compound  symmetry  system  functional  energy required to interchange two atoms on nearby lattice sites [eV]
AgZr4S8  R-3m  S and Zr on each other's sites, charge: 0  ML-DFT-r2SCAN  4.80
Y3CuPbS7  P63  Pb and Y on each other's sites, charge: 0  ML-DFT-r2SCAN  1.02
Ba<sub>3</sub>HgGe<sub>2</sub>As<sub>8</sub>  C2/c, monoclinic  As_Ge + Ge_As antisite pair, charge: 0  ML-r²SCAN+rVV10  1.08
ZrTa<sub>5</sub>C<sub>2</sub>  C2/m, monoclinic  Zr_C + C_Zr antisite pair, charge: 0  ML-DFT-r2SCAN  6.16
SrZnGeO<sub>4</sub>  P6<sub>3</sub>, hexagonal  Ge_Zn + Zn_Ge antisite pair, charge: 0  ML-DFT-r2SCAN  1.71
InCr<sub>7</sub>O<sub>12</sub>  P-1, triclinic  Cr_In + In_Cr antisite pair, charge: 0  ML-DFT-r2SCAN  1.76
Hf<sub>2</sub>ZnGe  P2<sub>1</sub>/m, monoclinic  Zn_Ge + Ge_Zn antisite pair, charge: 0  ML-DFT-r2SCAN  0.33
Pt<sub>3</sub>Al  Fm-3m, cubic  Al_Pt + Pt_Al antisite pair, charge: 0  ML-DFT-r2SCAN  1.23
Ti2GeSi  P21/m  Ge and Si on each other's sites, charge: 0  ML-DFT-r2SCAN  0.07
ordered Ge<sub>0.75</sub>Si<sub>0.25</sub>O<sub>2</sub>  P3<sub>2</sub>, trigonal  Ge_O + O_Ge antisite pair, charge: 0  ML-DFT-r2SCAN  7.64
Gd1 Ge26 Sb1 Si26  R3m  Si–Gd antisite pair, charge: 0  ML-DFT-r2SCAN  2.78
trirutile Fe<sub>2</sub>TeO<sub>6</sub>  -  Fe_Te + Te_Fe antisite pair, charge: 0  ML-r²SCAN+U  1.81
PdGa3  Pmmn  Ga and Pd on each other's sites, charge: 0  ML-DFT-r2SCAN  0.96
Nb<sub>7</sub>VC<sub>8</sub>  Fm-3m, cubic  Nb–V antisite pair, charge: 0  ML-DFT-r2SCAN  0.07
ScMg<sub>5</sub>Pd<sub>2</sub>  P4mm, tetragonal  Pd_Mg + Mg_Pd antisite pair, charge: 0  ML-DFT-r2SCAN  0.82
Ba<sub>3</sub>ScFeO<sub>6</sub>  P-42m, tetragonal  Fe_Sc + Sc_Fe antisite pair, charge: 0  ML-r²SCAN+U  1.08
La<sub>2</sub>RhIrGe<sub>2</sub>  Pmc2<sub>1</sub>, orthorhombic  La_Ge + Ge_La antisite pair, charge: 0  ML-DFT-r2SCAN  2.66
TmMgNi4  F-43m  Tm and Mg on each other's sites, charge: 0  ML-DFT-r2SCAN  0.37
Ca<sub>5</sub>Zn<sub>8</sub>Cu<sub>6</sub>B<sub>6</sub>O<sub>28</sub>  I4/mmm, tetragonal  Ca_B + B_Ca antisite pair, charge: 0  ML-DFT-r2SCAN  3.40
MgV<sub>2</sub>O<sub>6</sub>  P-1, triclinic  Mg–V antisite pair, charge: 0  ML-r²SCAN+U  2.07
NdTe<sub>3</sub>  Cmcm, orthorhombic  Nd_Te + Te_Nd antisite pair, charge: 0  ML-r²SCAN+rVV10  2.07
NdNiBN  P4/nmm, tetragonal  Ni_B + B_Ni antisite pair, charge: 0  ML-DFT-r2SCAN  1.92
Gd<sub>5</sub>Sn<sub>3</sub>  P6<sub>3</sub>/mcm, hexagonal  Gd_Sn + Sn_Gd antisite pair, charge: 0  ML-DFT-r2SCAN  3.90
BaNb<sub>10</sub>Ge<sub>9</sub>C<sub>2</sub>  P6<sub>3</sub>/mcm, hexagonal  Ge_C + C_Ge antisite pair, charge: 0  ML-DFT-r2SCAN  2.95